According to ML-r2SCAN+rVV10 with HSE06 band edges, an In dopant on a Cd site in ordered Hg₀.₂₅Cd₀.₇₅Te (space group P4̄3m, cubic) (in the growth that favours it most) (remark: further charges may be stable) has a formation energy ΔEf with the Fermi level at the center of the bandgap of -0.04 eV.

At the ML-r2SCAN+rVV10 with HSE06 band edges level, Fm-3m TaC(100) on I4/mmm Ba3In2O6(001) (remark: this method failed a lab check) shows a Schottky barrier Φn of -0.37 eV.

At the ML-r²SCAN level, dilute-limit Ga incorporation in tin (space group I4/mmm, tetragonal) shows a solution enthalpy referenced to the pure solute element of 0.34 eV.

At the ML-r2SCAN+rVV10 level, the mercury gallium oxide Hg₃Ga₂O₆ (space group R3, rhombohedral) (at 300 K) shows a lattice thermal conductivity without isotope scattering of 1.61 W m-1 K-1.

At the ML-r²SCAN level, the (211) surface of HfMg3 (space group Pm-3m) shows a surface energy per unit area of 1.25 J m-2.

At the ML-r2SCAN+rVV10 level, Cr₂PdBi₂ intermetallic (space group P2/m, monoclinic) shows an estimated bandgap of 0.00 eV.

At the ML-r²SCAN level, a neutral vacancy on the C sublattice in scandium titanium carbide ScTi₅C₃ (space group Imma, orthorhombic) (C-rich) shows an E_f of 2.85 eV.

According to ML-r2SCAN+D3, Te-Si-As glass (14 at.% Si and 14 at.% As, balance Te) (remark: a learned potential made the glass) has an energy of formation (E_form) of 0.07 eV atom⁻¹.

According to ML-r2SCAN+rVV10 with HSE06 band edges, a Sb interstitial in VSb₂Se₄ (space group C2/m, monoclinic) (in the growth that favours it most) (remark: further charges may be stable) has a formation energy ΔEf with the Fermi level at the center of the bandgap of 1.66 eV.

At the ML-r2SCAN+rVV10 level, yttrium hafnium lanthanum silicon oxide glass (Y₀.₃₃Hf₀.₃₂La₀.₂₁Si₀.₁₄O₁.₇₃) (remark: a learned potential made the glass) shows a modulus of elasticity of 107 GPa.

At the ML-r2SCANh level, Sn₁₃BeMg₁₃GeP₂₈ (space group P1, triclinic) shows an E_form of -0.40 eV atom⁻¹.

According to ML-HSE, Ba2CuUO6 (space group I4/m) has an electronic dielectric constant of 4.36.

At the ML-r²SCAN level, RuGa₆Al₃Sc₂Sr₂(110) (space group C2/c, monoclinic) shows a surface energy per unit area of 1.08 J m-2.

According to ML-r2SCAN+rVV10, a dilute Sr solute in C (space group P63/mmc) has a solution enthalpy referenced to the pure solute element of 7.49 eV.

At the ML-r2SCAN+rVV10 level, Ba-N glass (23 at.% N, balance Ba, 2.645 g/cm3) (remark: a learned potential made the glass) shows a formation energy relative to the pure elements of -0.31 eV atom⁻¹.

At the ML-r2SCAN+rVV10 level, amorphous Si92La8 oxide (remark: a learned potential made the glass) shows a modulus of elasticity of 65 GPa.